Machine-learning estimates, not calculations

ML-DFT-r2SCAN gives Cr hopping between interstitial positions in rhombohedral lanthanum aluminate in R-3c, no. 167 (q=+2) a migration barrier of 1.72 eV.

ML-predicted DFT-HSE06 predicts that a defect pair of Na in an interstitial position and O substituting for N in w-aluminum nitride (remark: shallow levels aren't counted) has a (2+/0) level relative to the valence band maximum of 4.11 eV.

ML-DFT-HSE06 predicts that Ge on Zr's site next to P on Zr's site in monoclinic ZrO2 in P21/c has a binding energy of the complex (energy released on pairing) for EF = Ev + Eg/2 of 0.65 eV.

estimated DFT-HSE06 gives a defect pair of Zn substituting for Ga and Sr substituting for Ga in hexagonal gallium nitride (remark: shallow levels aren't counted) a (-/2-) level relative to the valence band maximum of 1.46 eV.

ML-estimated DFT-HSE06 gives a defect pair of an O-on-Al antisite and C substituting for Al in α-alumina in R-3c, no. 167 a binding energy of the complex (energy released on pairing) for neutral defects of 3.4 eV.

ML-estimated DFT-HSE06 predicts that a defect pair of Na in an interstitial position and F in an interstitial position in quartz (silica) in P3221, no. 154 has a binding energy of the complex (energy released on pairing) for (F_i-Na_i)⁺ formed from F_i⁰ + Na_i⁺ of 0.25 eV.

ML-DFT-HSE06 predicts that a defect pair of Cu in an interstitial position and Ge substituting for Y in cubic yttrium oxide in Ia-3, no. 206 has a binding energy of the complex (energy released on pairing) for (Ge_Y-Cu_i)³⁺ formed from Ge_Y⁺ + Cu_i²⁺ of 0.24 eV.

ML-estimated DFT-HSE06 gives a defect pair of N in an interstitial position and a substitutional B dopant in cubic diamond (carbon) (remark: shallow levels aren't counted) a (0/-) level relative to the valence band maximum of 3.06 eV.

surrogate DFT-HSE06 predicts that a defect pair of Si substituting for Ge and Cl substituting for O in α-quartz germanium dioxide has a binding energy of the complex (energy released on pairing) for (Cl_O-Si_Ge)⁺ formed from Cl_O⁺ + Si_Ge⁰ of -0.2 eV.

ML-DFT-HSE06 gives a defect pair of an O vacancy and Cu substituting for Hf in ordered Hf0.5Zr0.5O2 in Pc, no. 7 (ordered alloy structure) a binding energy of the complex (energy released on pairing) for (Cu_Hf-V_O)²⁺ formed from Cu_Hf⁰ + V_O²⁺ of 1.28 eV.

surrogate DFT-HSE06 predicts that a defect pair of the O self-interstitial and Fe in an interstitial position in monoclinic hafnium oxide has a binding energy of the complex (energy released on pairing) for (Fe_i-O_i)²⁻ formed from Fe_i⁰ + O_i²⁻ of 0.36 eV.

surrogate DFT-HSE06 gives a defect pair of O substituting for N and Al substituting for Si in β-silicon nitride in P63/m, no. 176 a binding energy of the complex (energy released on pairing) for (Al_Si-O_N)⁰ formed from Al_Si⁻ + O_N⁺ of 1.3 eV.